According to ML-r²SCAN+rVV10, Fe(110) on Li-ended LiAlO2(101) (γ-LiAlO2 structure) (remark: this method failed a lab check) has a W_sep of 0.97 J m-2.

According to ML-r²SCAN+rVV10, Ni(001)/TaN-terminated ε-Fe2N-type Ta₂N(10−11) (remark: this method failed a lab check) has a W_sep of 3.62 J m-2.

At the ML-r²SCAN+rVV10 level, Li(110)/Al-terminated 211 MAX-type Ti₂AlN(0001) (remark: this method failed a lab check) shows a W_sep of 1.81 J m-2.

At the ML-r²SCAN+rVV10 level, Pt(111) on CoSi(110) (FeSi structure) (remark: this method failed a lab check) shows a W_sep of 3.94 J m-2.

According to ML-r²SCAN+rVV10, RuAl(110)/SiO₂(110) (rutile type) (remark: this method failed a lab check) has a W_sep of 1.19 J m-2.

At the ML-r²SCAN+rVV10 level, Os(0001)/CrB-type VB(101) (remark: this method failed a lab check) shows a W_sep of 5.16 J m-2.

According to ML-r²SCAN+rVV10, In(101)/caesium chloride-type RuSi(110) (remark: this method failed a lab check) has a W_sep of 1.79 J m-2.

At the ML-r²SCAN+rVV10 level, CuZn(110) on SiC(10−10) (4H structure) (remark: this method failed a lab check) shows a W_sep of 2.66 J m-2.

According to ML-r²SCAN+rVV10, Sn(100)/ilmenite-type MgTiO₃(10−14) (remark: this method failed a lab check) has a W_sep of 0.50 J m-2.

At the ML-r²SCAN+rVV10 level, CoAl(110) on Ti-ended Ti5Si3(10−11) (Mn5Si3 structure) (remark: this method failed a lab check) shows a W_sep of 3.53 J m-2.

According to ML-r²SCAN+rVV10, Zn(0001)/rock salt-type KCl(110) (remark: this method failed a lab check) has a W_sep of 0.34 J m-2.

According to ML-r²SCAN+rVV10, Ni(111)/CrB-type NbB(010) (remark: this method failed a lab check) has a W_sep of 4.66 J m-2.

According to ML-r²SCAN+rVV10, W(110)/B-terminated rhenium diboride-type ReB₂(0001) (remark: this method failed a lab check) has a W_sep of 4.86 J m-2.

According to ML-r²SCAN+rVV10, Rh(111)/B-terminated rhenium diboride-type ReB₂(0001) (remark: this method failed a lab check) has a W_sep of 3.91 J m-2.

At the ML-r²SCAN+rVV10 level, Co(0001)/anti-CdI2-type Ta₂C(01−12) (remark: this method failed a lab check) shows a W_sep of 3.92 J m-2.

At the ML-r²SCAN+rVV10 level, Ir(001)/scheelite-type SrMoO₄(001) (remark: this method failed a lab check) shows a W_sep of 1.10 J m-2.

According to ML-r²SCAN+rVV10, Co(0001)/CuAl2-type Ta₂Si(112) (remark: this method failed a lab check) has a W_sep of 4.30 J m-2.

At the ML-r²SCAN+rVV10 level, Ti(0001)/Mo-terminated A15-type Mo₃Si(001) (remark: this method failed a lab check) shows a W_sep of 4.63 J m-2.

According to ML-r²SCAN+rVV10, TiAl(101)/Pt-terminated delafossite-type PtCoO₂(0001) (remark: this method failed a lab check) has a W_sep of 6.27 J m-2.

According to ML-r²SCAN+rVV10, Os(0001) on TiO2-ended SrTiO3(001) (cubic perovskite structure) (remark: this method failed a lab check) has a W_sep of 1.76 J m-2.

According to ML-r²SCAN+rVV10, Ru(0001)/Ti-terminated 312 MAX-type Ti₃AlC₂(0001) (remark: this method failed a lab check) has a W_sep of 5.64 J m-2.

According to ML-r²SCAN+rVV10, Re(0001)/rutile-type IrO₂(110) (remark: this method failed a lab check) has a W_sep of 3.25 J m-2.

According to ML-r²SCAN+rVV10, Ir(001)/rhombohedral MoB2-type MoB₂(01−12) (remark: this method failed a lab check) has a W_sep of 4.92 J m-2.

According to ML-r²SCAN+rVV10, Pb(111)/molybdenum disilicide-type WSi₂(001) (remark: this method failed a lab check) has a W_sep of 1.46 J m-2.

According to ML-r²SCAN+rVV10, Os(0001)/rock salt-type LiF(001) (remark: this method failed a lab check) has a W_sep of 0.39 J m-2.

According to ML-r²SCAN+rVV10, Ga(010)/N-terminated ε-Fe2N-type Ta₂N(11−21) (remark: this method failed a lab check) has a W_sep of 1.77 J m-2.

According to ML-r²SCAN+rVV10, Sr(111) on CaSnO3(001) (orthorhombic perovskite structure) (remark: this method failed a lab check) has a W_sep of 2.51 J m-2.

At the ML-r²SCAN+rVV10 level, Mo(110)/rock salt-type SrO(001) (remark: this method failed a lab check) shows a W_sep of 1.10 J m-2.

According to ML-r²SCAN+rVV10, V(110)/MnP-type NiGe(210) (remark: this method failed a lab check) has a W_sep of 3.72 J m-2.

At the ML-r²SCAN+rVV10 level, Sn(100)/V-terminated A15-type V₃Si(111) (remark: this method failed a lab check) shows a W_sep of 2.71 J m-2.

According to ML-r²SCAN+rVV10, Ca(001)/Al₂O₃(01−12) (corundum type) (remark: this method failed a lab check) has a W_sep of 1.33 J m-2.

According to ML-r²SCAN+rVV10, W(110)/rhombohedral perovskite-type LaAlO₃(11−20) (remark: this method failed a lab check) has a W_sep of 1.88 J m-2.